| Formula | Method | Remark | Electron barrier [eV] |
|---|---|---|---|
| Si with a TbN0.14O1.29 overlayer | ML-r2SCAN with hybrid band edges | a learned potential made the glass; this method failed a lab check; 4f levels left out | 1.4 |
| Si3Ge with a Hf0.9Y0.1O1.95 overlayer | ML-r2SCAN with hybrid band edges | a learned potential made the glass; this method failed a lab check | 1.9 |